Crystal	Theory	Result
monoclinic Ta₂O₅ (110)/cubic GaAs (100)	ML-r²SCAN+rVV10 with HSE06 band edges	valence-band offset (Ta₂O₅ minus GaAs) -3.47 eV
cubic RbBr (100)/cubic GaP (111)B	ML-r²SCAN+rVV10 with HSE06 band edges	valence-band offset (RbBr minus GaP) -2.41 eV
orthorhombic Zn₂SnO₄ (010) [spinel (110)]/tetragonal InGaSb₂ (100) [zincblende (110)]	ML-r²SCAN+rVV10 with HSE06 band edges	valence-band offset (Zn₂SnO₄ minus InGaSb₂) -2.53 eV
cubic TiNiSn (110)/monoclinic BiVO₄ (010)	ML-r²SCAN+rVV10 with HSE06 band edges	valence-band offset (TiNiSn minus BiVO₄) 2.27 eV
R-3m Sr2NBr(0001) on I41/amd ThCl4(100)	ML-r²SCAN+rVV10 with HSE06 band edges	valence-band offset (Sr₂NBr minus ThCl₄) 3.14 eV
cubic GaN (110)/cubic GaP (100)	ML-r²SCAN+rVV10 with HSE06 band edges	valence-band offset (GaN minus GaP) -1.10 eV
Fd-3m Ge(100) on P213 FeSi(110)	ML-r²SCAN+rVV10 with HSE06 band edges	valence-band offset (Ge minus FeSi) 0.59 eV
F-43m CdSe(100) on Fm-3m CaF2(111)	ML-r²SCAN+rVV10 with HSE06 band edges	valence-band offset (CdSe minus CaF₂) 4.47 eV
tetragonal PbTiO₃ (100)/cubic ZnSe (110), lattice match 2	ML-r²SCAN+rVV10 with HSE06 band edges	valence-band offset (PbTiO₃ minus ZnSe) -0.76 eV
Fm-3m NaCl(100) on Fm-3m BaF2(110)	ML-r²SCAN+rVV10 with HSE06 band edges	valence-band offset (NaCl minus BaF₂) 2.06 eV
rhombohedral NaRhO₂ (0001)/cubic CdTe (111)B	ML-r²SCAN+rVV10 with HSE06 band edges	valence-band offset (NaRhO₂ minus CdTe) -0.23 eV
trigonal BaMg₂As₂ (0001)/tetragonal BaTe₃ (101)	ML-r²SCAN+rVV10 with HSE06 band edges	valence-band offset (BaMg₂As₂ minus BaTe₃) 0.49 eV
rhombohedral CuGaO₂ (011̄2)/tetragonal AgIn₅Se₈ (001)	ML-r²SCAN+rVV10 with HSE06 band edges	valence-band offset (CuGaO₂ minus AgIn₅Se₈) 0.18 eV
P4/nmm LaSF(001) on Fm-3m CaO(100)	ML-r²SCAN+rVV10 with HSE06 band edges	valence-band offset (LaSF minus CaO) -1.09 eV
spinel Mg₂GeO₄ (111)/monoclinic NiPS₃ (001)	ML-r²SCAN+rVV10 with HSE06 band edges	valence-band offset (Mg₂GeO₄ minus NiPS₃) -1.42 eV
cubic KCl (110)/hexagonal AgCoO₂ (101̄0)	ML-r²SCAN+rVV10 with HSE06 band edges	valence-band offset (KCl minus AgCoO₂) -1.77 eV
R-3m NaLuS2(10-14) on 4H SiC(11-20)	ML-r²SCAN+rVV10 with HSE06 band edges	valence-band offset (NaLuS₂ minus SiC) -0.95 eV
Fm-3m KF(100) on F-43m AlSb(110)	ML-r²SCAN+rVV10 with HSE06 band edges	valence-band offset (KF minus AlSb) -5.04 eV
tetragonal BaZrN₂ (001)/trigonal TiS₂ (0001)	ML-r²SCAN+rVV10 with HSE06 band edges	valence-band offset (BaZrN₂ minus TiS₂) -0.02 eV
P42/mnm GeO2(100) on P63mc CdS(11-20)	ML-r²SCAN+rVV10 with HSE06 band edges	valence-band offset (GeO₂ minus CdS) -2.04 eV
P63/mmc MoSe2(0001) on I-42d ZnGeP2(110), fit 3	ML-r²SCAN+rVV10 with HSE06 band edges	valence-band offset (MoSe₂ minus ZnGeP₂) 0.27 eV
tetragonal KN₃ (001)/tetragonal ThOS (001)	ML-r²SCAN+rVV10 with HSE06 band edges	valence-band offset (KN₃ minus ThOS) -0.62 eV
rhombohedral RbLaSe₂ (0001)/tetragonal CuGaS₂ (101)	ML-r²SCAN+rVV10 with HSE06 band edges	valence-band offset (RbLaSe₂ minus CuGaS₂) 1.88 eV
cubic SiC₂N₄ (100)/tetragonal ScPO₄ (110)	ML-r²SCAN+rVV10 with HSE06 band edges	valence-band offset (SiC₂N₄ minus ScPO₄) 1.87 eV